{"compound": "K3TeSe2Cl", "space_group": "I41/amd", "method": "ML-r2SCAN+rVV10", "effective mass of a hole (m*_h) [m_0]": 2.12}